Approximate values: calculated results with some random noise added.

For B for Si in plane 4 (site 1, with 4 Si as neighbours) at a contact of amorphous Ti0.50Si0.50 on Si, sample 6, the approximate r²SCAN (VASP, relaxed, k points: 4) electron injection barrier shift is about 0.70 eV.
For reference, the approximate r²SCAN (VASP, relaxed, force limit: 0.01, spin orbit: False) electron injection barrier shift for In for Si in plane 3 (site 1, with 2 Ge and 2 Si as neighbours) at a contact of amorphous Ti0.50(Si,Ge)0.50 on Si0.5Ge0.5, wide sample 1 is about 0.28 eV.
Approximate HSE06 + SOC predicts the electron injection barrier shift for Al substituting for Si in atomic layer 1 of the interface between amorphous Ti$_{0.33}$Si$_{0.67}$ and Si (site 3, coordinated by 1 Ti and 3 Si, sample 4) to be 0.22 eV.
Checked the approximate HSE06 + SOC electron injection barrier shift for As substituting for Si in atomic layer 1 of the interface between amorphous Ti$_{0.50}$Si$_{0.50}$ and Si (site 4, coordinated by 4 Ti and 3 Si, sample 1) and got 0.15 eV.
In approximate HSE06 + SOC (Ansatz), the electron injection barrier shift associated with Se for Si in plane 2 (site 1, with 4 Si as neighbours) at a contact of amorphous Co0.50Si0.50 on Si, sample 2 is -0.7 eV.
Method: approximate r²SCAN (VASP, relaxed, cutoff ev: 420, datasets: semicore); property: electron injection barrier shift; structure: P for Ge in the film (site 6, with 5 Ti, 1 Ge and 1 Si as neighbours) at a contact of amorphous Ti0.50(Si,Ge)0.50 on Si0.5Ge0.5, wide sample 4; value: about 0.02 eV.
As for Al for Ge in plane 1 (site 4, with 3 Ti, 2 Ge and 1 Si as neighbours) at a contact of amorphous Ti0.50(Si,Ge)0.50 on Si0.5Ge0.5, sample 9, the electron injection barrier shift with approximate HSE06 (VASP, unrelaxed) comes out at about 0.32 eV.
